Sr2Si (space group Pnma), Co on Si's site by ML-r²SCAN with HSE06 band edges (remark: further charges may be stable) → transition level above valence band (+1/0) 0.37 eV
monoclinic ScSbSe3 (space group P21/m, monoclinic), Nd_Se by ML-r²SCAN+rVV10 with HSE06 band edges (remark: further charges may be stable; 4f levels left out) → transition level above valence band (+1/0) 0.55 eV
cubic ZnO (zinc oxide) (space group Pm-3n, cubic), Zn_O by ML-r²SCAN with HSE06 band edges (remark: further charges may be stable) → transition level above valence band (+1/0) 2.20 eV
SnNb2O6 (space group C2/c), F on O's site by ML-r²SCAN with HSE06 band edges (remark: further charges may be stable) → transition level above valence band (+1/0) 2.08 eV
triclinic Ba3Ra9Sr8Si8N24 (space group P-1, triclinic), Vac_N by ML-DD-RSH-CAM (remark: further charges may be stable) → transition level above valence band (+1/0) 2.50 eV
Sb2O3 (space group Pccn), Zn on Sb's site by ML-HSE06 (remark: further charges may be stable) → transition level above valence band (+1/0) 0.31 eV
ZnSiAsP (space group I212121), As vacancy by ML-r²SCAN with HSE06 band edges (remark: further charges may be stable) → transition level above valence band (+1/0) 0.66 eV
KCa3H12Ru2 (space group P1), Ba on K's site by ML-DD-RSH-CAM (remark: further charges may be stable) → transition level above valence band (+1/0) 3.78 eV
orthorhombic ScTaO4 (scandium tantalate) (space group Pnc2, orthorhombic), W_Ta by ML-HSE06 (remark: further charges may be stable) → transition level above valence band (+1/0) 3.67 eV
NiSb3O6 (space group P-3), Fe on Ni's site by ML-r²SCAN with HSE06 band edges (remark: further charges may be stable) → transition level above valence band (+1/0) 1.60 eV
CdB4O7 (space group Pmn21), Si on B's site by ML-r²SCAN with HSE06 band edges (remark: further charges may be stable) → transition level above valence band (+1/0) 5.20 eV
PbTe (space group Fm-3m), interstitial Pb by ML-DD-RSH-CAM (remark: further charges may be stable) → transition level above valence band (+1/0) 0.94 eV
cubic Cr3P2Te5 (space group I-43m, cubic), Zn_Te by ML-r²SCAN with HSE06 band edges (remark: further charges may be stable) → transition level above valence band (+1/0) 0.45 eV
tetragonal AgCuSO4 (space group I-4, tetragonal), Ag_S by ML-DD-RSH-CAM (remark: further charges may be stable) → transition level above valence band (+1/0) 1.33 eV
CaB4S7 (space group Pmn21), Cl on S's site by ML-HSE06 (remark: further charges may be stable) → transition level above valence band (+1/0) 2.84 eV
monoclinic Cd3Se2S (space group Cc, monoclinic), N_Se by ML-HSE06 (remark: further charges may be stable) → transition level above valence band (+1/0) 0.04 eV
TlHSeO2 (space group Pnna), S on O's site by ML-r²SCAN with HSE06 band edges (remark: further charges may be stable) → transition level above valence band (+1/0) 0.78 eV
monoclinic TlAsO2 (space group P21/c, monoclinic), As_Tl by ML-HSE06 (remark: further charges may be stable) → transition level above valence band (+1/0) 2.05 eV
Mg3TeO6 (space group P21/c), Co on Mg's site by ML-HSE06 (remark: further charges may be stable) → transition level above valence band (+1/0) 1.60 eV
tetragonal BeZnSi2P4 (space group I-4, tetragonal), As_Zn by ML-r²SCAN with HSE06 band edges (remark: further charges may be stable) → transition level above valence band (+1/0) 1.69 eV
monoclinic Zn3Al2Ge3P8 (space group Cm, monoclinic), O_P by ML-HSE06 (remark: further charges may be stable) → transition level above valence band (+1/0) 0.60 eV
tetragonal Be2SnSiAs4 (space group I-4, tetragonal), In_Sn by ML-r²SCAN with HSE06 band edges (remark: further charges may be stable) → transition level above valence band (+1/0) 0.01 eV
rhombohedral radium tungsten oxide (Ra3W2O9) (space group R-3c, rhombohedral), Ta_W by ML-HSE06 (remark: further charges may be stable) → transition level above valence band (+1/0) 0.70 eV
cubic Rb3AsS3 (space group P213, cubic), N_S by ML-r²SCAN with HSE06 band edges (remark: further charges may be stable) → transition level above valence band (+1/0) 1.01 eV
tetragonal CdSnP2 (cadmium tin phosphide) (space group I-42d, tetragonal), H_i by ML-HSE06 (remark: further charges may be stable) → transition level above valence band (+1/0) 1.18 eV
triclinic copper arsenide (CuAs10) (space group P-1, triclinic), Se_As by ML-r²SCAN+rVV10 with HSE06 band edges (remark: further charges may be stable) → transition level above valence band (+1/0) 0.97 eV
cubic WN2 (tungsten dinitride) (space group Fd-3m, cubic), H_i by ML-HSE06 (remark: further charges may be stable) → transition level above valence band (+1/0) 1.40 eV
orthorhombic manganese zinc selenide (MnZn2Se3) (space group Imm2, orthorhombic), Al_Zn by ML-HSE06 (remark: further charges may be stable) → transition level above valence band (+1/0) 2.51 eV
cubic CaSe (calcium selenide) (space group Fm-3m, cubic), Ca_i by ML-HSE06 (remark: further charges may be stable) → transition level above valence band (+1/0) 2.96 eV
rhombohedral Bi2Te3 (bismuth telluride) (space group R-3m, rhombohedral), F_Te by ML-r²SCAN+rVV10 with HSE06 band edges (remark: further charges may be stable) → transition level above valence band (+1/0) 0.74 eV
monoclinic platinum gold oxide (PtAu2O5) (space group P21/c, monoclinic), Li_i by ML-HSE06 (remark: further charges may be stable) → transition level above valence band (+1/0) 1.67 eV
NaGaS2 (space group I-42d), interstitial S by ML-r²SCAN with HSE06 band edges (remark: further charges may be stable) → transition level above valence band (+1/0) 0.57 eV